Within ML-r2SCAN+rVV10, a (010)-oriented surface of Ag₂ZnSnTe₄ (Pmn2₁) is found to have an ionization potential (IP) of 5.0 eV.

A (210)-oriented surface of CsSnH₃ (Pnma) was studied in ML-r2SCAN, where its ionization potential (IP) equals 4.4 eV.